# Surrogate-model predictions for materials that may not exist (not calculations)

ML-r2SCAN with spin–orbit coupling gives Sr3As8Te3 (#11) a conduction band spin-splitting energy of 0.0 meV.